Surrogate-model predictions (not simulated directly)

I4₁md NbAs (001)/Cmcm ZrSi (001) by ML-r2SCAN+rVV10 (remark: this method failed a lab check) → work of separation 3.7 J/m²
R3̄m Bi₂Te₃ (0001)/Pnma Cr₃C₂ (001) by ML-r2SCAN+rVV10 (remark: this method failed a lab check) → work of separation 1.8 J/m²
Fm3̄m LaTe (100)/Fm3̄m CaO (100) by ML-r2SCAN+rVV10 (remark: this method failed a lab check) → work of separation 0.5 J/m²
Fm-3m Ca(111) on P63/mmc Zr(0001) by ML-r2SCAN+rVV10 (remark: this method failed a lab check) → work of separation 1.9 J/m²
Im-3m W(110) on P-62m TaN(10-11) by ML-r2SCAN+rVV10 (remark: this method failed a lab check) → work of separation 4.2 J/m²
C2/m CoGe (100)/R3̄m RbYS₂ (0001) by ML-r2SCAN+rVV10 (remark: this method failed a lab check) → work of separation 0.4 J/m²
P4/nmm PrOCl(001) on P4/mmm K2PdCl4(100) by ML-r2SCAN+rVV10 (remark: this method failed a lab check) → work of separation 0.2 J/m²
P-3m1 Mg3Sb2(0001) on I-42d CdSnAs2(110) by ML-r2SCAN+rVV10 (remark: this method failed a lab check) → work of separation 0.9 J/m²